# Neural-network predictions for materials that may not exist

We ran ML-r²SCAN on amorphous SiO2/HfO2 with a mixed-oxide dipole layer (50% Sc, 50% W) (remark: a learned potential made the glass; this method failed a lab check; the HfO2 is largely crystalline) and found that its Vth change is -0.140 V.